Surrogate-model predictions

ML-HSE06 gives S at a site normally held by O paired with a single Li interstitial at nearest-neighbour distance in monoclinic ZrO2 [P21/c] a binding energy with the Fermi level at mid-gap of 0.15 eV.